# A fitted model's guesses for materials that may not exist (not calculations)

With ML-HSE06 + SOC, we obtain for the Al0.75Ga0.25As0.9375P0.0625/Ga0.0625Al0.9375As heterojunction on a (001) GaAs substrate (remark: this method failed a lab check) an electron barrier from the first layer into the second of -0.1 eV.
Calculations on Se4H9NO2S (Pm) with ML-r2SCAN+rVV10 yield a hole mass of 1.7 m_e.
Calculations on HgBe6O7 (R3) with ML-r2SCAN yield an electronic permittivity by r2SCAN of 3.8.
With ML-r2SCAN, we obtain for the V6AsP (201) surface (Pm-3) a surface energy of 2.6 J/m2.
With ML-r2SCAN, we obtain for Cs6OTe (R-3m) a predicted band gap of 0.0 eV.
Calculations on the AlSb0.75As0.25/GaSb heterojunction on a (001) In0.875Al0.125As substrate with ML-HSE06 + SOC (remark: this method failed a lab check) yield an electron barrier from the first layer into the second of -0.2 eV.
Calculations on diffusion of interstitial selenium in CaBi2Se4 (Pm) (ion charge: 1, path: the easiest) with ML-HSE06 on a learned potential's paths yield a migration barrier of 0.4 eV.
With ML-r2SCAN, we obtain for the neutral barium vacancy in KBaF3 (Pm-3m) (barium chemical potential at its upper limit) a formation energy of 13.0 eV.
Calculations on Ni3Ge3Sn2 (Pmmm) with ML-r2SCAN yield a formation energy of 0.0 eV/atom.
With ML-r2SCAN+rVV10, we obtain for a film of orthorhombic V2B3(111) on trigonal PtSe2(0001) (remark: this method failed a lab check) a work of separation of 1.2 J/m².
With ML-r2SCAN+rVV10 with HSE06 band edges, we obtain for a tetragonal TiAl3(001)/hexagonal CaAgAs(10-10) Schottky contact (remark: this method failed a lab check) an electron barrier of 0.0 eV.
With ML-r2SCAN, we obtain for La2SeF4 (P42/mnm) an electronic permittivity of 3.9.
Calculations on the (010) surface of Cu4Ag3Au2 (C2/m) with ML-r2SCAN yield a work function of 4.5 eV.
Calculations on TaZn2 (P6222) with ML-PBEsol yield a shear modulus of 89 GPa.
With ML-r2SCAN+rVV10, we obtain for amorphous Ge–As–Se (11 at.% Ge, 31 at.% As and 58 at.% Se) (remark: a learned potential made the glass) a density of 4.3 g/cm³.
With ML-r2SCAN, we obtain for Cu3MoSe4 (P-43m) a plasma frequency of 1.4 eV.